These calculated values have been blurred a little, so none is exact.

Result for the Hf_In–V_In pair in bixbyite indium oxide (remark: the host may rearrange around Hf_In–v_In(+1)), approximate HSE06 level, metastable (+/0) donor level above the valence band: 2.17 eV.
Applied to C_Si in α-quartz silica (remark: some electrons of C_Si(-2) may be the host's own; the host may rearrange around C_Si(-2)), approximate r2SCAN gives the metastable (-/2-) double acceptor level above the valence band as about 6.8 eV.
Q: What is the approximate r2SCAN metastable (2+/+) double donor level above the valence band for Cl_O in monoclinic zirconia? A: 0.05 eV.
Going by approximate r2SCAN, the metastable (-/2-) double acceptor level above the valence band for the As_Si–V_Si pair in quartz (silica) (P3221) (remark: As_Si–v_Si(-1) has rearranged away from the named sites; the host may rearrange around As_Si–v_Si(-1)) should be 4.43 eV.
Turning to the N_P–V_In pair in indium phosphide (remark: N_P–v_In(+1) can rearrange into a lower defect; the host may rearrange around N_P–v_In(+1); N_P–v_In can rearrange into a lower defect), the approximate HSE06 metastable (2+/+) double donor level above the valence band amounts to about -0.1 eV.
Within approximate r2SCAN, the metastable (+/0) donor level above the valence band for the N_P–S_P pair in gallium phosphide comes to about 2.01 eV.
At the approximate HSE06 level, the metastable (3+/2+) triple donor level above the valence band for the P_Te–V_Cd pair in cadmium telluride (remark: P_Te–v_Cd(+3) can rearrange into a lower defect; P_Te–v_Cd can rearrange into a lower defect) is about 0.5 eV.
Approximate HSE06 metastable (0/-) acceptor level above the valence band for the Ba_Hf–H_i pair in monoclinic hafnium oxide: 1.38 eV.
At the approximate HSE06 level, the metastable (-/2-) double acceptor level above the valence band for the La_Zr–La_Zr pair in monoclinic zirconia is 1.4 eV.
The approximate r2SCAN result for the metastable (0/-) acceptor level above the valence band of Nb on Zr's site next to interstitial O in monoclinic ZrO2 (P21/c) is 1.31 eV.
Density functional theory with approximate r2SCAN puts the metastable (2-/3-) triple acceptor level above the valence band for the Ge_Al–Zn_Al pair in α-alumina (R-3c) at about 7.57 eV.
The approximate r2SCAN data give the metastable (0/-) acceptor level above the valence band for the Ge_Si–Li_i pair in α-quartz silica (P3221) as 3.9 eV.
For C_O in monoclinic zirconia (P21/c), the metastable (-/2-) double acceptor level above the valence band expected from approximate r2SCAN is 1.97 eV.
According to approximate HSE06, the metastable (+/0) donor level above the valence band for C on O's site next to Sr on Zr's site in monoclinic ZrO2 (P21/c) equals about 3.11 eV.
For the Ga_Hf–W_Hf pair in monoclinic ordered Hf0.5Zr0.5O2 (Pc, an ordered alloy) (remark: a level of Ga_Hf–W_Hf may be missing), we find the approximate HSE06 metastable (2-/3-) triple acceptor level above the valence band to be 4.6 eV.
Evaluating the metastable (2+/+) double donor level above the valence band for C on N's site next to Mg on Al's site in wurtzite AlN (P63mc) with approximate r2SCAN gives 0.31 eV.
The value we adopt for the approximate HSE06 metastable (+/0) donor level above the valence band of the Al_Zn–V_Te pair in zinc telluride (remark: the host may rearrange around Al_Zn–v_Te(0); Al_Zn–v_Te can rearrange into a lower defect) is 1.59 eV.
